# Values estimated by a neural network for known or invented materials (not calculations)

ML-r²SCAN+rVV10 gives CdPb₂O₂Cl₂ (2L) (remark: this method failed a lab check) an interlayer separation energy of 0.358 J/m².
ML-r²SCAN+rVV10 gives As₂O₃ (2L) (remark: this method failed a lab check) an interlayer separation energy of 0.285 J/m².
ML-r²SCAN+rVV10 gives CrTe₂ (2L) (remark: this method failed a lab check) an interlayer separation energy of 0.509 J/m².
ML-r²SCAN+rVV10 gives KInBr₄O₁₂ (2L) (remark: this method failed a lab check) an interlayer separation energy of 0.507 J/m².
ML-r²SCAN+rVV10 predicts that ZrTiS₄ (2L) (remark: this method failed a lab check) has an interlayer separation energy of 0.296 J/m².
ML-r²SCAN+rVV10 gives bilayer CrOBr (remark: this method failed a lab check) an interlayer separation energy of 0.251 J/m².
ML-r²SCAN+rVV10 predicts that bilayer Bi2SeS2 (remark: this method failed a lab check) has an interlayer separation energy of 0.273 J/m².
ML-r²SCAN+rVV10 gives NbTe₂Br₂ (2L) (remark: this method failed a lab check) an interlayer separation energy of 0.239 J/m².
ML-r²SCAN+rVV10 predicts that CsTe₅I₁₁ (2L) (remark: this method failed a lab check) has an interlayer separation energy of 0.244 J/m².
ML-r²SCAN+rVV10 gives FeCl₂ (2L) (remark: this method failed a lab check) an interlayer separation energy of 0.207 J/m².
ML-r²SCAN+rVV10 predicts that As₂S₃ (2L) (remark: this method failed a lab check) has an interlayer separation energy of 0.261 J/m².
ML-r²SCAN+rVV10 predicts that ZnSO₃(H₂O) (2L) (remark: this method failed a lab check) has an interlayer separation energy of 0.365 J/m².
ML-r²SCAN+rVV10 gives 2L-As₂S₃ (SG 2) (remark: this method failed a lab check) an interlayer separation energy of 0.261 J/m².
ML-r²SCAN+rVV10 gives PI₃ (2L) (remark: this method failed a lab check) an interlayer separation energy of 0.202 J/m².
ML-r²SCAN+rVV10 predicts that Li₂Pt(OH)₆ (2L) (remark: this method failed a lab check) has an interlayer separation energy of 0.720 J/m².
ML-r²SCAN+rVV10 gives Zr₂PS₂ (2L) (remark: this method failed a lab check) an interlayer separation energy of 0.327 J/m².
ML-r²SCAN+rVV10 predicts that bilayer CdBi2(H2O)2 (remark: this method failed a lab check) has an interlayer separation energy of 0.413 J/m².
ML-r²SCAN+rVV10 predicts that Sb₂TeS₂ (2L) (remark: this method failed a lab check) has an interlayer separation energy of 0.298 J/m².
ML-r²SCAN+rVV10 predicts that CuC₂Te₂O₆F₆ (2L) (remark: this method failed a lab check) has an interlayer separation energy of 0.282 J/m².
ML-r²SCAN+rVV10 predicts that bilayer In2Si2O5(OH)4 (remark: this method failed a lab check) has an interlayer separation energy of 0.426 J/m².
ML-r²SCAN+rVV10 predicts that AlTe (2L) (remark: this method failed a lab check) has an interlayer separation energy of 0.215 J/m².
ML-r²SCAN+rVV10 gives MnSb₂F₁₂ (2L) (remark: this method failed a lab check) an interlayer separation energy of 0.279 J/m².
ML-r²SCAN+rVV10 predicts that MnSbSe₃ (2L) (remark: this method failed a lab check) has an interlayer separation energy of 0.360 J/m².
ML-r²SCAN+rVV10 gives CoTe₂ (2L) (remark: this method failed a lab check) an interlayer separation energy of 0.786 J/m².
ML-r²SCAN+rVV10 predicts that FeCl₃ (2L) (remark: this method failed a lab check) has an interlayer separation energy of 0.192 J/m².
ML-r²SCAN+rVV10 gives Ta₂NiTe₆ (2L) (remark: this method failed a lab check) an interlayer separation energy of 0.350 J/m².
ML-r²SCAN+rVV10 gives ZrTeSe (2L) (remark: this method failed a lab check) an interlayer separation energy of 0.295 J/m².
ML-r²SCAN+rVV10 gives TaNiTe₅ (2L) (remark: this method failed a lab check) an interlayer separation energy of 0.347 J/m².
ML-r²SCAN+rVV10 gives bilayer CaI2 (remark: this method failed a lab check) an interlayer separation energy of 0.163 J/m².
ML-r²SCAN+rVV10 predicts that VOF₃ (2L) (remark: this method failed a lab check) has an interlayer separation energy of 0.230 J/m².
ML-r²SCAN+rVV10 gives In₂S (2L) (remark: this method failed a lab check) an interlayer separation energy of 0.403 J/m².
ML-r²SCAN+rVV10 gives CrS₂ (2L) (remark: this method failed a lab check) an interlayer separation energy of 0.387 J/m².